Estimates, from a fitted model

# ML-estimated shear modulus [GPa]; ML-estimated melting point [K]
ZrTaFe: 60 1871
S₃O₈: 6.8 245
In₂(FeSi)₃: 76 1257
SiGe₄N₄O₄: 70 1645
Cu₆Si₅: 58 957
NiC₄: 110 1529
Ba0.92Ni4Sb10.93Sn1.07: 43 1092
Be₂RuO₄: 90 1726
In₀.₈Al₁.₂Se₃ (Cc, No. 9): 18 1267
NbNi₁.₅₇₅Co₀.₁₇₅As: 69 1546
NaSrNd₃Al₂S₉: 31 1510
MnCu₀.₅Ni₁.₅Sb: 31 1260
DyAl₃: 55 1617
BaNaEu₂HO₅: 43 1626
HfFeCo: 75 1792
Al₀.₈Y₆.₂₆Mn₀.₀₆As₀.₈₈: 31 1565
SrMg(GeO3)2 (R-3): 58 1700
MnInPt₂: 41 1605
Zn0.74Fe0.18Mg0.0752Sc0.0048Al1.99O4: 100 2017
Li₃Al₂GaAs₄: 32 1342
DyAgAs₄O₁₂: 32 1174
antimony pentabromide (SbBr₅): 4.5 317
Na₂CFeP₃O₁₂: 33 1007
LiEu₂AlSe₄: 23 1454